Neural-network predictions for possibly hypothetical materials (not calculations).

| Crystal | Space group | Case | Functional | Remark | Result |
|---|---|---|---|---|---|
| MoMg2VO8 | Cmmm | - | ML-r²SCAN+U | - | bulk modulus 149 GPa |
| Ga3PTe3 | Pmn21 | (100) surface | ML-r²SCAN | - | surface energy 0.38 J/m² |
| Si(111)–Hf₃Ge₂ interface | - | - | ML-r²SCAN | - | interface energy 0.67 J/m² |
| CsO₃RbSi | No. 12 | - | ML-PBE0 | - | electronic permittivity 2.47 |
| GeHf₂N₄ | No. 51 | - | ML-r²SCAN | - | predicted band gap 0.06 eV |
| F₈GeSr₂ | No. 12 | - | ML-r²SCAN | - | hole mass 7.3 m_e |
| Al₃LiSe₁₄Y₆ | No. 143 | Se vacancy (VSe) | ML-DD-RSH-CAM | further charges may be stable | transition level above valence band (0/-1) 3.00 eV |
| Cs₂O₆S₂Sr | No. 166 | - | ML-r²SCAN | - | electronic permittivity 2.68 |
| LaLiMgN₄W | No. 7 | - | ML-r²SCAN | - | static permittivity 12.9 |
| magnesium antimonide | No. 164 | Sb vacancy hopping, ion charge: 3, path: the easiest | ML-r²SCAN on a learned potential's paths | - | migration barrier 1.15 eV |
| MnNbNi₉V | No. 160 | - | ML-r²SCAN | - | plasma frequency 2.00 eV |
| Ni3(Te2O7)(TeO4)2 | C2/c | - | ML-r²SCAN+U+rVV10 | - | shear modulus 75 GPa |
| CrH₂K₂N₂ | No. 12 | - | ML-r²SCAN+rVV10 | - | predicted band gap 1.40 eV |
| rhombohedral Ga₂O₃(0001)/MgPSe₃(0001) heterojunction | - | - | ML-r²SCAN+rVV10 with HSE06 band edges | - | valence offset (film less substrate) -0.45 eV |
| Zr3O | P21/m | (130) surface | ML-r²SCAN | - | work function 3.55 eV |
| amorphous Si0.5Ta0.5O1.93N0.21 on Si | - | - | ML-r²SCAN with hybrid band edges | a learned potential made the glass; this method failed a lab check | electron barrier 0.91 eV |
| (100) AuCr₂O₇V surface | No. 4 | - | ML-r²SCAN+rVV10 | - | ionization potential 6.13 eV |
| Th2Zr13Sb3As10 | I4/m | - | ML-r²SCAN | - | energy of formation -1.21 eV per atom |
| β-In₀.₅Al₁.₅O₃/β-In₀.₂₅Al₀.₇₅GaO₃ heterojunction, pseudomorphic on β-Al₀.₅Ga₁.₅O₃(001) | - | - | an ML model of a dielectric-dependent hybrid + SOC | this method failed a lab check | hole barrier from the first layer into the second -0.20 eV |
| zirconium | No. 194 | dilute Sn solute | ML-r²SCAN | - | heat of solution from its element -1.29 eV |
| Rb₂O(110)/Ag₃AsS₃(112̄0) heterojunction | - | - | ML-r²SCAN+rVV10 with HSE06 band edges | - | valence offset (film less substrate) 0.28 eV |
| BaPdScSe₃ | No. 62 | - | ML-r²SCAN+rVV10 | - | bulk modulus 56 GPa |
| (100) Cr₂GaMn surface | No. 216 | - | ML-GGA-PBEsol | - | surface energy 2.67 J/m² |
| a-Al₀.₇₈Sc₀.₁₇Si₀.₀₅O₁.₅₂ | - | - | ML-r²SCAN+rVV10 | a learned potential made the glass | density 3.23 g/cm³ |